Surrogate-model predictions

## zinc telluride [No. 216], In_Zn–W_Zn pair
surrogate HSE06 results
association energy for In_Zn⁺ + W_Zn⁻ ⇌ (In_Zn–W_Zn)⁰ (isolated defects minus complex): 0.39 eV

## zinc-blende cadmium telluride [No. 216], migration of the C interstitial, q = 0
surrogate r2SCAN results
migration barrier: 0.72 eV

## HZO [No. 7], Fe_Zr–Hᵢ pair, atomically ordered alloy
ML-predicted HSE06 results
association energy for Fe_Zr⁰ + Hᵢ⁺ ⇌ (Fe_Zr–Hᵢ)⁺ (isolated defects minus complex): 0.28 eV

## monoclinic ZrO2 [P21/c], B on Zr's site next to a vacancy of Zr
ML-predicted HSE06 results
association energy for B_Zr⁻ + V_Zr⁰ ⇌ (B_Zr–V_Zr)⁻ (isolated defects minus complex): 0.97 eV

## ZnO [P63mc], F migration by the interstitial mechanism, wurtzite, charge +1
estimated r2SCAN results
migration barrier: 1.23 eV

## zinc-blende SiGe, Ba_Si–N_Si pair, atomically ordered alloy
estimated HSE06 results
association energy for Fermi level at the valence band maximum (isolated defects minus complex): 1.11 eV

## 4H-SiC [P63mc], Ga on Si's site next to interstitial Be
ML-estimated HSE06 results
association energy for neutral defects (isolated defects minus complex): 2.31 eV

## hexagonal gallium nitride, Li_Ga–Nᵢ pair
estimated HSE06 results
association energy for Fermi level at the valence band maximum (isolated defects minus complex): 3.63 eV

## bixbyite indium oxide, Ga_In–Sc_In pair
ML-predicted HSE06 results
remark: shallow levels aren't counted
(0/+) level's depth below the conduction band minimum: 2.08 eV

## zinc-blende InP [F-43m], Ga on P's site next to Sn on In's site
ML-predicted HSE06 results
association energy for Ga_P⁺ + Sn_In⁺ ⇌ (Ga_P–Sn_In)²⁺ (isolated defects minus complex): 0.04 eV

## monoclinic HfO2 [P21/c], B on Hf's site next to Y on Hf's site
surrogate HSE06 results
remark: shallow levels aren't counted
(0/+) level relative to the valence band maximum: 0.51 eV

## wurtzite AlN [P63mc], Be on Al's site next to Te on N's site
ML-predicted HSE06 results
association energy for Be_Al⁻ + Te_N⁺ ⇌ (Be_Al–Te_N)⁰ (isolated defects minus complex): 1.77 eV

## diamond cubic silicon [No. 227], Cuᵢ–Hᵢ pair
estimated HSE06 results
association energy for Cuᵢ⁺ + Hᵢ⁻ ⇌ (Cuᵢ–Hᵢ)⁰ (isolated defects minus complex): 1.29 eV

## diamond-cubic germanium, Cl_Ge–In_Ge pair
ML-predicted HSE06 results
association energy for Cl_Ge³⁺ + In_Ge⁻ ⇌ (Cl_Ge–In_Ge)²⁺ (isolated defects minus complex): 1.64 eV

## zinc-blende ZnSe [No. 216], migration of the Co interstitial, q = +1
surrogate r2SCAN results
migration barrier: 0.41 eV

## CaF2 [Fm-3m], Se on F's site next to interstitial K
ML-predicted HSE06 results
association energy for Se_F²⁺ + Kᵢ⁺ ⇌ (Se_F–Kᵢ)³⁺ (isolated defects minus complex): -0.49 eV

## BN [F-43m], In on B's site next to interstitial Ni
ML-predicted HSE06 results
association energy for In_B⁰ + Niᵢ⁻ ⇌ (In_B–Niᵢ)⁻ (isolated defects minus complex): 0.87 eV

## zinc-blende boron arsenide [No. 216], V_B-mediated Sr_B diffusion, q = -4
ML-r2SCAN results
migration barrier: 3.78 eV

## β-gallium oxide, Zr_Ga–Liᵢ pair
ML-predicted HSE06 results
association energy for Fermi level at the conduction band minimum (isolated defects minus complex): -0.39 eV

## zinc-blende GaAs [F-43m], Sr on Ga's site next to Y on Ga's site
ML-estimated HSE06 results
remark: shallow levels aren't counted
(−/0) level relative to the valence band maximum: 0.16 eV

## fluorite-type nickel disilicide [No. 225], V_Ni-mediated Hf_Ni diffusion
ML-r2SCAN results
migration barrier: 3.03 eV

## orthorhombic yttrium fluoride [No. 62], migration of the Ta interstitial, q = 0
surrogate r2SCAN results
migration barrier: 1.09 eV

## BeO [P63mc], Pt migration by the interstitial mechanism, wurtzite, charge +2
ML-predicted r2SCAN results
migration barrier: 1.68 eV

## rutile TiO2 [P42/mnm], Hf on Ti's site next to interstitial N
ML-HSE06 results
remark: shallow levels aren't counted
(3+/4+) level relative to the valence band maximum: 0.43 eV

## molybdenite (molybdenum disulfide) [No. 194], F_S–Hf_Mo pair
estimated HSE06 results
remark: shallow levels aren't counted
(−/0) level relative to the valence band maximum: 0.28 eV

## zircon-type ZrSiO₄, In_Zr–Ta_Si pair
ML-estimated HSE06 results
association energy for In_Zr⁻ + Ta_Si⁺ ⇌ (In_Zr–Ta_Si)⁰ (isolated defects minus complex): 0.5 eV

## α-quartz silica [No. 154], Cuᵢ–Hᵢ pair
estimated HSE06 results
association energy for Cuᵢ⁻ + Hᵢ⁻ ⇌ (Cuᵢ–Hᵢ)²⁻ (isolated defects minus complex): -0.35 eV

## rutile tin dioxide [No. 136], V_Sn-mediated Lu_Sn diffusion, q = -5
ML-predicted HSE06 results
migration barrier: 3.1 eV

## zinc-blende gallium phosphide [No. 216], migration of the Cd interstitial, q = +2
surrogate HSE06 results
migration barrier: 0.69 eV

## rhombohedral lanthanum aluminate [No. 167], migration of the Si interstitial, q = 0
ML-estimated r2SCAN results
migration barrier: 1.3 eV

## α-alumina [No. 167], Y_Al–Beᵢ pair
surrogate HSE06 results
remark: shallow levels aren't counted
(0/2+) level relative to the valence band maximum: 5.77 eV

## CuAu-type GaInAs₂, Be_Ga–Si_As pair, atomically ordered alloy
ML-predicted HSE06 results
association energy for Be_Ga⁻ + Si_As⁻ + 2 h⁺ ⇌ (Be_Ga–Si_As)⁰ (isolated defects minus complex): -0.06 eV